Surrogate-model predictions

Na(110) on YAlO3(001) (orthorhombic perovskite structure) by ML-r²SCAN+rVV10 (remark: this method failed a lab check: a work of adhesion's change between two substrates) -> interfacial cleavage energy 0.66 J/m^2
Pm-3n Nb₃Au(111)/Cmcm Fe₃Al₂Si₄(010) junction by ML-r²SCAN+rVV10 -> work of separation (WoS) 4.09 J/m^2
Pm-3m YPt₃(110)/F-43m ZnSe(110) junction by ML-r²SCAN+rVV10 (remark: this method failed a lab check: work of separation) -> work of separation (WoS) 1.84 J/m^2
Pnma PtGe(001)/Fm-3m Cu(111) junction by ML-r²SCAN+rVV10 -> work of separation (WoS) 2.52 J/m^2
Pmmn Ag₃Sn(001)/Fm-3m CsH(110) junction by ML-r²SCAN+rVV10 (remark: this method failed a lab check: work of separation) -> work of separation (WoS) 0.74 J/m^2
P6₃/mmc Re(10-10)/P6/mmm YSi₂(11-20) junction by ML-r²SCAN+rVV10 -> work of separation (WoS) 3.33 J/m^2
P6/mmm ScB₂(10-11)/P6₃/mmc CrSb(10-10) junction by ML-r²SCAN+rVV10 -> work of separation (WoS) 1.93 J/m^2
interface between TiAl(101) and RuB₂(210) (ruthenium diboride structure) by ML-r²SCAN+rVV10 (remark: this method has passed no lab check, and failed one on pairs that react) -> interfacial cleavage energy 3.95 J/m^2